## (ZnO)0.452(GeO2)0.28(WO3)0.194(In2O3)0.075 glass
ML-r²SCAN+rVV10 results
remark: a learned potential made the glass
formation energy: -1.83 eV/atom

## glassy Zr63Si12B25 (at.%)
ML-r2SCAN meta-GGA results
remark: a learned potential made the glass
formation energy: -0.37 eV/atom

## glassy Fe71Nb6Si16B7 (at.%)
ML-r2SCAN meta-GGA results
remark: a learned potential made the glass
formation energy: -0.04 eV/atom

## amorphous Hf70B15Zr15
ML-r2SCAN meta-GGA results
remark: a learned potential made the glass
formation energy: -0.03 eV/atom

## (HfO2)0.701(La2O3)0.156(Al2O3)0.143 glass
ML-r²SCAN+rVV10 results
remark: a learned potential made the glass
formation energy: -3.67 eV/atom

## (BaO)0.718(Al2O3)0.282 glass
ML-r²SCAN+rVV10 results
remark: a learned potential made the glass
formation energy: -3.17 eV/atom

## amorphous Al58Sb42 oxide
ML-r²SCAN+rVV10 results
remark: a learned potential made the glass
formation energy: -2.39 eV/atom

## (SnO2)0.736(SiO2)0.228(Ga2O3)0.036 glass
ML-r²SCAN+rVV10 results
remark: a learned potential made the glass
formation energy: -1.98 eV/atom